formula  space group  case  functional  remark  result
antimony-tellurium-selenium glass (56 at.% Sb, 14 at.% Te and 30 at.% Se)  -  -  ML-r2SCAN+rVV10  a learned potential made the glass  Young's modulus 23.9 GPa
GeW2O6  Pbcn, no. 60  -  ML-DFT-r2SCAN  -  bulk modulus 213 GPa
TiSb2 on AlGaN2(000-1)  -  -  ML-DFT-r2SCAN  -  interface energy 0.80 J/m²
RuRa4O6  R-3c, no. 167  Ra–Ru antisite pair, charge: 0  ML-DFT-r2SCAN  -  energy to exchange two nearby atoms 3.89 eV
CaSb2  P21/c, no. 14  temperature: 300  ML-r2SCAN+rVV10  -  mean lattice thermal conductivity with one isotope of each element at 300 K by the Boltzmann equation in r2SCAN 1.03 W/(m K)
Cu3GeTa2NbO11  C2/c, no. 15  vacant oxygen site  ML-DFT-HSE06  further charges may be stable  transition level above valence band (+1/0) 1.53 eV
Sn(101)/NGaO3(11-20) (R3c)  -  -  ML-r2SCAN+rVV10  this method failed a lab check  work of separation 0.51 J/m²
Ir  Fm-3m, no. 225  S as a dilute alloying solute  ML-DFT-r2SCAN  -  heat of solution from its element 2.83 eV